Crystal & Method & Remark & Result \\
\hline
interface of ZnCdSe (Zn content 68.75%) with Al0.3125Ga0.6875As0.8125P0.1875 grown on Zn0.75Cd0.25Se(001) & ML-HSE06+SOC & this method failed a lab check & conduction band offset ΔEc (positive if lower in Zn0.6875Cd0.3125Se) 0.44 eV \\
interface of ZnCdSe (Zn content 56.25%) with Hg0.3125Cd0.5625Mg0.125S grown on CdS(001) & ML-HSE06+SOC & this method failed a lab check & conduction band offset ΔEc (positive if lower in Zn0.5625Cd0.4375Se) -0.51 eV \\
AlAs/Al0.5Ga0.5As0.75Sb0.25 on AlAs0.25Sb0.75(001) & ML-HSE06+SOC & this method failed a lab check & conduction band offset ΔEc (positive if lower in AlAs) 0.10 eV \\
InAs0.625P0.375/InP on In0.75Al0.25As(001) & ML-HSE06+SOC & this method failed a lab check & conduction band offset ΔEc (positive if lower in InAs0.625P0.375) 0.29 eV \\
interface of InGaAs (In content 43.75%) with In0.125Al0.1875Ga0.6875As grown on In0.625Ga0.375P(001) & ML-HSE06+SOC & this method failed a lab check & conduction band offset ΔEc (positive if lower in In0.4375Ga0.5625As) 0.35 eV \\
Hg0.375Zn0.625S/AlP on GaAs(001) & ML-HSE06+SOC & this method failed a lab check & conduction band offset ΔEc (positive if lower in Hg0.375Zn0.625S) 0.40 eV \\
interface of AlGaAs (Al content 56.25%) with InAsP (P content 93.75%) grown on GaAs(001) & ML-HSE06+SOC & this method failed a lab check & conduction band offset ΔEc (positive if lower in Al0.5625Ga0.4375As) -0.56 eV \\
interface of Al0.4375Ga0.5625N0.8125P0.1875 with Al0.5625Ga0.4375As0.4375Sb0.5625 grown on InP(110) & ML-HSE06+SOC & this method failed a lab check & conduction band offset ΔEc (positive if lower in Al0.4375Ga0.5625N0.8125P0.1875) 0.46 eV \\